Estimated by a model fitted to DFT

monoclinic Ga2O3, complex of substitutional Li on the Ga site and substitutional In on the Ga site; ML-estimated HSE06 (remark: shallow levels aren't counted); charge-state transition level (-/2-) referenced to the VBM: 1.63 eV
m-ZrO2, complex of substitutional P on the O site and substitutional Ga on the Zr site; estimated HSE06; E_bind (Fermi energy at the conduction band edge, positive = bound): 0.79 eV